Estimates, from a fitted model

ML-estimated thermal conductivity [W/(m K)]
Fe₀.₃Te₁.₇Pt₃, 8.5
ZnP₃, 5.0
Mn₃Ge₂Te₆, 1.60
CdCr2Te4 [Fd-3m], 2.24
ErIrSn, 10.6
La2Si4B4O17, 4.24
AlGeS₃ [R-3, rhombohedral], 3.00
BaGa2SnS6, 0.91
SrFPbSbS₃, 0.72
CrSe3, 2.48
CoSbO, 6.3
NaY(MoO4)2, 2.98
MgBe₃SnSb₂P₂, 5.1
Rb₀.₁₅Li₀.₈₅InSe₂, 2.25
HfAs₁.₃₃S₀.₆₇, 5.4
Yb₀.₆Sc₁.₄Si₂O₇, 5.1
SrHg₂P₂, 2.09
BaCuSb, 2.58
Tl9GdSe6, 0.455
In2Hg5S8, 0.96
La₁.₂Y₁.₈GaCuSe₇, 0.77
LiY0.21Lu0.79F4 [I41/a], 4.00
Cs₃Tl₂F₅, 0.491
KPb₂Br₅, 0.394
Ba₀.₉₉Mn₀.₀₁O, 1.99
Ce₀.₅La₀.₅Sb, 1.59
TlLa₂HO₃, 1.50
KAsS₂ [C2/c, monoclinic], 1.55
KP2B3Se10, 1.41
Cs₄Sb₃, 0.53
Cd₅As₃O₁₂F, 2.11
Co₃As₂, 4.81